Approximate values from a learned model for real and hypothetical materials:

[ML-DFT-r2SCAN] Ba-Ni-Sn compound BaNi4Sn2 [#140]: formation energy from the elements = -0.2 eV per atom